Machine-learning estimates, not calculations

{"formula": "N-terminated tungsten carbide-type TaN(0001)–Pt3Sn(111) interface", "xc": "surrogate r2SCAN+rVV10", "remark": "this method has passed no lab check, and failed one on pairs that react", "work of separation [J/m²]": 2.09}
{"formula": "Fd-3m HfW2(100) on Im-3m Mo(111)", "xc": "surrogate r2SCAN+rVV10", "work of separation [J/m²]": 5.08}
{"formula": "Nb3Pt(100) (Pm-3n) on Ta2Te3(20-1) (C2/m)", "xc": "surrogate r2SCAN+rVV10", "work of separation [J/m²]": 1.72}
{"formula": "Ta2N(10-10) (P-31m) on Sr2Si(100) (Pnma)", "xc": "surrogate r2SCAN+rVV10", "remark": "this method failed a lab check: work of separation", "work of separation [J/m²]": 1.79}
{"formula": "PtSe2(0001) (P-3m1) on NbTe2(20-1) (C2/m)", "xc": "surrogate r2SCAN+rVV10", "work of separation [J/m²]": 0.41}
{"formula": "AuZn(100) (Pm-3m) on Li2S(110) (Fm-3m)", "xc": "surrogate r2SCAN+rVV10", "remark": "this method failed a lab check: work of separation", "work of separation [J/m²]": 0.96}
{"formula": "Pt(111) on Ta2O5(111) (B-type pentoxide structure)", "xc": "surrogate r2SCAN+rVV10", "remark": "this method failed a lab check: a work of adhesion's change between two substrates", "work of separation [J/m²]": 1.05}
{"formula": "Zr3AlN(010) (Cmcm) on Hf5Al3N(10-10) (P6_3/mcm)", "xc": "surrogate r2SCAN+rVV10", "work of separation [J/m²]": 3.76}
{"formula": "Li(110) (Im-3m) on V3B2(201) (P4/mbm)", "xc": "surrogate r2SCAN+rVV10", "work of separation [J/m²]": 2.17}
{"formula": "P213 PdGa(100) on P4/mmm TiAl(101)", "xc": "surrogate r2SCAN+rVV10", "work of separation [J/m²]": 3.09}
{"formula": "TiH2(101) (I4/mmm) on InTe(100) (Fm-3m)", "xc": "surrogate r2SCAN+rVV10", "work of separation [J/m²]": 0.81}
{"formula": "TiO2-terminated SrTiO3(001)–Ag(111) interface", "xc": "surrogate r2SCAN+rVV10", "remark": "this method failed a lab check: a work of adhesion's change between two substrates", "work of separation [J/m²]": 0.86}
{"formula": "La2SiO5(010) (P2_1/c) on Li2ZrF6(10-11) (P-31m)", "xc": "surrogate r2SCAN+rVV10", "work of separation [J/m²]": 0.9}
{"formula": "Ba(110) on NbC(110) (rock salt structure)", "xc": "surrogate r2SCAN+rVV10", "remark": "this method has passed no lab check, and failed one on pairs that react", "work of separation [J/m²]": 2.31}
{"formula": "SrBiO3(010) (P2_1/c) on ZnAl2O4(110) (Fd-3m)", "xc": "surrogate r2SCAN+rVV10", "work of separation [J/m²]": 2.6}
{"formula": "Ta2B(101)–Ti(0001) interface", "xc": "surrogate r2SCAN+rVV10", "remark": "this method has passed no lab check, and failed one on pairs that react", "work of separation [J/m²]": 4.78}
{"formula": "Pm-3m TbMg(100) on I-4 Cu2ZnSnSe4(100)", "xc": "surrogate r2SCAN+rVV10", "remark": "this method failed a lab check: work of separation", "work of separation [J/m²]": 3.17}
{"formula": "R-3 NiTiO3(0001) on P4mm PbTiO3(100)", "xc": "surrogate r2SCAN+rVV10", "work of separation [J/m²]": 1.71}
{"formula": "Ni3Si(110) (Pm-3m) on IrSi(010) (Pnma)", "xc": "surrogate r2SCAN+rVV10", "work of separation [J/m²]": 4.21}
{"formula": "Fdd2 Ba3P4(010) on I41/amd GdVO4(100)", "xc": "surrogate r2SCAN+rVV10", "work of separation [J/m²]": 0.8}
{"formula": "Rh(111) (Fm-3m) on Ti3O(10-10) (P-31c)", "xc": "surrogate r2SCAN+rVV10", "work of separation [J/m²]": 5.02}
{"formula": "Ta2B(001) (I4/mcm) on ZrIr3(100) (Pm-3m)", "xc": "surrogate r2SCAN+rVV10", "work of separation [J/m²]": 6.86}
{"formula": "Fm-3m Rb2S(110) on Fd-3m Ca2Nb2O7(110)", "xc": "surrogate r2SCAN+rVV10", "work of separation [J/m²]": 0.69}
{"formula": "P42/mnm ZnF2(100) on I-42d AgInTe2(110)", "xc": "surrogate r2SCAN+rVV10", "work of separation [J/m²]": 0.48}